Surrogate-model predictions for real and hypothetical materials

ML-r2SCAN meta-GGA run on RuAlO5 (C2/c) finished: total magnetic moment per atom = 0.000 μB/atom
ML-r2SCAN+rVV10 run on ScN(100) (Fm3̄m) on ZnAl₂O₄(100) (Fd3̄m) finished: interface dipole (ID) = -2.05 eV
ML-r2SCAN meta-GGA run on LiInGe₂O₆ (C2/c) finished: Debye temp. = 463 K
ML-r2SCAN meta-GGA run on YSc3Cu8 (P3m1) finished: ε″ (interband, 0.5 eV) = 115
ML-r2SCAN meta-GGA run on Bi₂W₄O₁₅ (P2₁/c) finished: zero-point energy correction = 68.8 meV per atom
ML-r2SCAN meta-GGA run on ThUAl₅Fe₈ (Cmcm) finished: cohesive energy (E_coh) = 4.62 eV/atom
ML-r2SCAN+U run on RbNaCrO₄ (P2₁/m) finished: VB1–VB2 splitting in the spin channel of the VBM = 0.003 eV
ML-r2SCAN+rVV10 run on pyrochlore Pb₄Ru₄O₁₃ finished: λ × ρ_0 = 66 ×10⁻¹⁶ Ω m²
ML-r2SCAN shifted to the HSE06 gap run on RbSc(SeO₃)I₂ (P1̄) finished: theoretical maximum power conversion efficiency of a 0.5 μm thick solar cell from direct absorption = 0.0 %
ML-r2SCAN meta-GGA run on N2Fe9Sn8 (R-3m) finished: elastic modulus (E) = 137 GPa
ML-r2SCAN with HSE06 band edges run on ReB₂/H-terminated diamond(111) interface (remark: this method failed a lab check) finished: p-type barrier height = 0.59 eV
ML-r2SCAN meta-GGA run on IrAsO (P213), at 300 K finished: τ_median of heat-conducting phonons = 52 ps